According to ML-HSE06+D3, NaSeI (R3m) has a predicted band gap Eg of 2.03 eV.
At the ML-hybrid DFT (HSE06) level, C26H10F2N4Te2 (P-1) shows a predicted band gap Eg of 1.12 eV.
At the ML-hybrid DFT (HSE06) level, BaLuCuSe2S (Cmcm) shows a predicted band gap Eg of 1.84 eV.
According to ML-G0W0 with spin-orbit coupling, RbTlSiSe3 (C2/m) has a predicted band gap Eg of 3.19 eV.
At the ML-hybrid DFT (HSE06) level, Nb4KrF22 (P1) shows a predicted band gap Eg of 5.48 eV.
According to ML-hybrid DFT (HSE06), InSi2Sb (Cc) has a predicted band gap Eg of 0.78 eV.
At the ML-hybrid DFT (HSE06) level, Mn15Hf16RuO48 (P1) shows a predicted band gap Eg of 2.57 eV.
According to ML-hybrid DFT (HSE06), EuZnGeSe4 (Ama2) has a predicted band gap Eg of 1.57 eV.
According to ML-hybrid DFT (HSE06), Sb2B3N3TeCl (P321) has a predicted band gap Eg of 1.00 eV.
According to ML-hybrid DFT (HSE06), pyrochlore Hf2Gd2O7 has a predicted band gap Eg of 5.04 eV.
At the ML-hybrid DFT (HSE06) level, Hg2YMnO6 (C2/m) shows a predicted band gap Eg of 1.11 eV.
At the ML-hybrid DFT (HSE06) level, Hg3ZrSe2F6 (P-3m1) shows a predicted band gap Eg of 4.38 eV.
At the ML-G0W0 with spin-orbit coupling level, KGaS2 (C2/c) shows a predicted band gap Eg of 4.85 eV.
According to ML-hybrid DFT (HSE06), Y6ZnS5 (C2/m) has a predicted band gap Eg of 0.00 eV.
At the ML-hybrid DFT (HSE06) level, Ba3NaIO7 (Cmcm) shows a predicted band gap Eg of 4.16 eV.
At the ML-hybrid DFT (HSE06) level, Ba3SrFe2O8 (P-3m1) shows a predicted band gap Eg of 1.44 eV.
According to ML-hybrid DFT (HSE06), VH4B6SO10(OH)4·H2O (P-1) has a predicted band gap Eg of 4.00 eV.
According to ML-HSEsol, Mg24HgZn7Se32 (P-42m) has a predicted band gap Eg of 2.86 eV.
At the ML-hybrid DFT (HSE06) level, Ba(OH)Cl·2H2O (P4/nmm) shows a predicted band gap Eg of 6.73 eV.
At the ML-GW (G₀W₀@r2SCAN) level, LiGaSiO4 (Imma) shows a predicted band gap Eg of 7.55 eV.
At the ML-DD-RSH-CAM level, MgSc2O4 (P4122) shows a predicted band gap Eg of 7.82 eV.
At the ML-hybrid DFT (HSE06) level, NiAu2AlO6 (C2/c) shows a predicted band gap Eg of 2.06 eV.
According to ML-hybrid DFT (HSE06), Ba2V4Sn3O18 (C2/c) has a predicted band gap Eg of 4.83 eV.
At the ML-hybrid DFT (HSE06) level, CsGa4O(OH)3F8 (Pm) shows a predicted band gap Eg of 5.41 eV.
At the ML-hybrid DFT (HSE06) level, Sc2O2ClBr (C2/m) shows a predicted band gap Eg of 5.01 eV.
According to ML-hybrid DFT (HSE06), CaLaLuO4 (I4122) has a predicted band gap Eg of 5.16 eV.
According to ML-HSEsol, Ga2SiPo (I-42d) has a predicted band gap Eg of 0.88 eV.
According to ML-G0W0 with spin-orbit coupling, Ga2Co3As5 (Pmn21) has a predicted band gap Eg of 0.40 eV.
At the ML-hybrid DFT (HSE06) level, MgSiTeO5 (C2/c) shows a predicted band gap Eg of 4.29 eV.
According to ML-hybrid DFT (HSE06), NaGdSi2O6 (Pmc21) has a predicted band gap Eg of 6.61 eV.
According to ML-G0W0 with spin-orbit coupling, olivine-type LiInGeO4 has a predicted band gap Eg of 5.17 eV.
At the ML-hybrid DFT (HSE06) level, Y3CrB2Se8 (C2/m) shows a predicted band gap Eg of 0.70 eV.